According to ML-DFT (r2SCAN), Al2Au7Mg [I4/mmm, #139] has a B/G of 4.83.
According to ML-DFT (r2SCAN), FeMnGe2 [Cm, #8] has a B/G of 1.44.
According to ML-DFT (r2SCAN), FeMgLa [P63/mmc, #194] has a B/G of 1.91.
According to ML-DFT (r2SCAN), Y4PS3 [Pm-3m, #221] has a B/G of 1.64.
According to ML-DFT (r2SCAN), Sn3Y3Si2 [P-62m, #189] has a B/G of 1.84.
According to ML-DFT (r2SCAN), SnIn5Y2 [Pbam, #55] has a B/G of 2.37.
At the ML-DFT (r2SCAN) level, CsCrO5SeCl [P21/c, #14] shows a B/G of 1.87.
According to ML-r2SCAN+rVV10, W3Se2S4 [P-6m2, #187] has a B/G of 1.42.